{"formula": "glassy Ge0.76Sr0.16Al0.08O1.8", "xc": "ML-r²SCAN with HSE06's shift", "remark": "a learned potential made the glass; this method failed a lab check", "predicted Tauc gap [eV]": 4.50}
{"formula": "glassy Mg0.8La0.12Ba0.04Si0.04OxNy (N/(N+O) = 0.14)", "xc": "ML-r²SCAN with HSE06's shift", "remark": "a learned potential made the glass; this method failed a lab check", "predicted Tauc gap [eV]": 3.62}